{"formula": "CoRuAs", "sg": "P-62m", "xc": "ML-r2SCAN", "unscreened plasma frequency [eV]": 2.24}
{"formula": "Ba2RbIO6", "sg": "#148", "case": "iodine interstitial (I_i)", "xc": "ML-DD-RSH-CAM", "remark": "further charges may be stable", "(+1/0) defect level above the top of the valence band [eV]": 4.35}
{"formula": "sodium lanthanum plutonium oxide (Na3La3PuO8)", "sg": "#166", "xc": "ML-r2SCAN", "average electron effective mass [m0]": 10.9}
{"formula": "Ni(111) on CaCO3(10−14) (calcite structure)", "xc": "ML-r²SCAN+rVV10 with HSE06 band edges", "Schottky barrier Φ_n [eV]": 3.71}